{"compound": "largely disordered LaPt/a-HfO2 stack", "method": "ML-r2SCAN", "remark": "a learned potential made the glass", "unrelaxed work of separation [J/m²]": 3.24}
{"compound": "(110)-oriented orthorhombic ordered Si0.5Sn0.5RhF7 surface", "space_group": "C2221, #20", "method": "ML-r2SCAN+U+rVV10", "ionization energy [eV]": 8.69}
{"compound": "orthorhombic PdMg4La", "space_group": "Cmcm, #63", "method": "ML-r2SCAN", "formation energy [eV/atom]": -0.34}
{"compound": "tetragonal ordered Mg0.2Hg0.4Zn0.4Te", "space_group": "I-4m2, #119", "method": "ML-r2SCAN", "shear modulus [GPa]": 17.1}
{"compound": "melt-quenched amorphous Ge0.69Y0.25La0.03Ti0.03O1.86", "method": "ML-HSE06", "remark": "a learned potential made the glass", "predicted gap with tail states [eV]": 4.77}
{"compound": "melt-quenched amorphous Se0.38Sb0.31Nb0.31", "method": "ML-r2SCAN+rVV10", "remark": "a learned potential made the glass", "formation energy [eV/atom]": -0.41}
{"compound": "InAlAs2(110) covered by YTe", "method": "ML-r2SCAN", "interface energy [J/m²]": -0.15}
{"compound": "Fr2GeTeSe2", "space_group": "C2/m", "method": "ML-r2SCAN+rVV10", "mean electron effective mass [m_e]": 1.07}
{"compound": "AgInO2(01-12) [R-3m]/Ga2AsP(001) [P-4m2] [zincblende (100)] stack", "method": "ML-r2SCAN+rVV10 with HSE06 band edges", "valence offset (film less substrate) [eV]": -1.36}
{"compound": "H-terminated diamond(100) covered by Y5Si3", "method": "ML-r2SCAN with HSE06 band edges", "remark": "this method failed a lab check", "electron barrier [eV]": 3.62}
{"compound": "(010)-oriented orthorhombic Ti2Am5NaO12 surface", "space_group": "Pbam, #55", "system": "from the bulk band edges", "method": "ML-HSE06", "ionization energy [eV]": 4.54}
{"compound": "(010)-oriented monoclinic Ga2CaSe4 surface", "space_group": "C2/m, #12", "method": "ML-r2SCAN", "surface energy [J/m2]": 0.37}